| Compound | Space group | Case | Functional | Remark | Valence band maximum below the vacuum level [eV] |
|---|---|---|---|---|---|
| Ag$_2$CaS$_4$Sn | I-4 | (110)-oriented surface, from the bulk band edges | ML-HSE06 | - | 6.57 |
| F$_6$H$_6$O$_2$Ti | C2/c | (010)-oriented surface, from the bulk band edges | ML-r2SCAN+rVV10 | - | 9.64 |
| C$_{28}$H$_{20}$CoN$_8$O$_{12}$ | C2 | (910)-oriented surface, from the bulk band edges | ML-r2SCAN | - | 5.32 |
| Lu$_3$O$_2$S$_3$ | P-6 | (10-10)-oriented surface, from the bulk band edges | ML-r2SCAN+rVV10 | - | 5.54 |
| BaC$_4$O$_4$ | I4/mcm | (114)-oriented surface, from the bulk band edges | ML-HSE06 | - | 6.16 |
| Na2S2O6·2H2O | Pnma | (001) surface, from the bulk band edges | ML-r2SCAN | - | 7.53 |
| F$_4$NaY | P4/mmm | (110)-oriented surface, from the bulk band edges | ML-HSE06 | - | 9.52 |
| O$_6$Rh$_3$Sm | C2/m | (001)-oriented surface, from the bulk band edges | ML-HSE06 | 4f levels left out | 3.41 |
| BNbO4 | P-1 | (011) surface, from the bulk band edges | ML-HSE06 | - | 8.70 |
| n = 2 Ruddlesden–Popper Ba$_3$Hf$_2$S$_7$ | - | (111)-oriented surface, from the bulk band edges | ML-HSE06 | - | 5.06 |
| B$_4$Li$_6$O$_9$ | P2$_1$/c | (010)-oriented surface, from the bulk band edges | ML-r2SCAN | - | 6.26 |
| CaCd$_2$O$_3$ | Cmc2$_1$ | (310)-oriented surface, from the bulk band edges | ML-HSE06 | - | 5.80 |